Values estimated by a neural network for possibly hypothetical materials (not simulated directly)

* InAs/In0.1875Al0.8125Sb on In0.75Al0.25As(001): ML-HSE06+SOC (remark: this method failed a lab check) conduction band offset (In0.1875Al0.8125Sb relative to InAs) 1.2 eV
* SiGe (Ge fraction 0.1875)/SiGe (Ge fraction 0.8125) heterojunction on Ge(001): ML-HSE06+SOC (remark: this method failed a lab check) conduction band offset (Si0.1875Ge0.8125 relative to Si0.8125Ge0.1875) 0.6 eV
* Cd0.0625Mg0.9375S0.5625Se0.125Te0.3125/InAsP (P fraction 0.3125) heterojunction on In0.875Ga0.125P(001): ML-HSE06+SOC (remark: this method failed a lab check) conduction band offset (InAs0.6875P0.3125 relative to Cd0.0625Mg0.9375S0.5625Se0.125Te0.3125) -1.1 eV
* InP/In0.6875Al0.0625Ga0.25P on GaAs(001): ML-HSE06+SOC (remark: this method failed a lab check) conduction band offset (In0.6875Al0.0625Ga0.25P relative to InP) 0.2 eV